| crystal | symmetry | functional | predicted VBM–CBM gap [eV] |
|---|---|---|---|
| Al$_7$S$_{10}$ | R32, #155 | ML-optB88-vdW | 2.7 |